ML estimates (not first-principles results):

## GeSbAs3N2 in Pmm2
ML-r²SCAN results
isochoric specific heat at 298 K: 0.331 J/(g K)

## Sc6Ru7Al16 in Fm-3m
ML-r²SCAN results
isochoric specific heat at 298 K: 0.455 J/(g K)

## HgCdTe2 in P-4m2
ML-r²SCAN+rVV10 results
isochoric specific heat at 298 K: 0.171 J/(g K)

## C10H12N6O4S2 in P-1
ML-r²SCAN results
isochoric specific heat at 298 K: 1.00 J/(g K)